Properties predicted by machine learning for real and hypothetical materials:

formula, symmetry, method, density of states at the Fermi level [per eV per atom]
tetragonal CrSiPS, P4/nmm, ML-r²SCAN, 0.206